- ordered Hf0.75Ti0.25VBiO6 (space group P-1): ML-r²SCAN εs 32.3
- AlP0.0625Sb0.9375/InP on GaSb(001): ML-HSE06 + SOC (remark: this method failed a lab check) valence-band edge of AlP0.0625Sb0.9375 above that of InP 0.40 eV
- La15S37Se29Zr19 glass: ML-r2SCAN with HSE06's shift (remark: a learned potential made the glass; this method failed a lab check) predicted Tauc band gap 2.35 eV
- C58H20Si15W7 glass (2.329 g/cc): ML-r2SCAN+rVV10 (remark: a learned potential made the glass) ΔEf 0.30 eV/atom
- Ga0.51Sr0.39La0.1OxNy glass (N/(N+O) = 0.18): ML-HSE06 (remark: a learned potential made the glass) predicted electronic gap counting tail states 3.42 eV
- largely disordered WTl on amorphous HfO2 with 4.5 O/nm² between them: ML-r²SCAN (remark: a learned potential made the glass; this method failed a lab check) effective work function 4.52 eV
- Ti2NiB3 (space group P-3m1): ML-PBEsol shear modulus G 155 GPa
- Sr2MgSe3 (space group Fddd): ML-r2SCAN+rVV10 electron effective mass 0.42 m_0